Approximate values from a learned model

* tetragonal AgInSe2(110) on an orthorhombic Sr2SnS4(010) substrate, fit 2: ML-r2SCAN+rVV10 shortest distance across 2.45 Å